Surrogate-model predictions

According to surrogate r²SCAN+rVV10, a P2$_1$3 PtAl (100)/P$\bar{4}$2$_1$c Pd$_4$Se (100) junction has a work of separation of 3.33 J/m^2.
According to surrogate r²SCAN+rVV10, Pt (001)/Ni$_2$Si (101) (remark: this method has passed no lab check, and failed one on pairs that react) has a work of separation of 4.49 J/m^2.
At the surrogate r²SCAN+rVV10 level, Sn(100) on YF3(111) (β-YF3 structure) (remark: this method failed a lab check: a work of adhesion's change between two substrates) shows a work of separation of 0.34 J/m^2.
At the surrogate r²SCAN+rVV10 level, I41/amd Sn(101) on I41/amd HfSiO4(100) (remark: this method failed a lab check: work of separation) shows a work of separation of 0.6 J/m^2.